interface of Ge with Al₀.₇₅Ga₀.₂₅As₀.₉₃₇₅Sb₀.₀₆₂₅, (001) orientation, at the in-plane lattice constant of Si₀.₅Ge₀.₅
functional: ML-HSE06 + spin-orbit coupling
remark: this method failed a lab check
Ec(Al₀.₇₅Ga₀.₂₅As₀.₉₃₇₅Sb₀.₀₆₂₅) - Ec(Ge): -0.1 eV

Al(111) contact to 1L HfS₂
functional: ML-r2SCAN+rVV10
unrelaxed interfacial cleavage energy: 0.5 J/m^2

TiTa₂O₄ in P1̄
functional: ML-r2SCAN+U
estimated bandgap: 0.0 eV

CuCoSnS₄ in Imma, bromine atom occupying a sulfur lattice site (Br_S)
functional: ML-DD-RSH-CAM
remark: further charges may be stable
(0/-1) defect level above the top of the valence band: 1.6 eV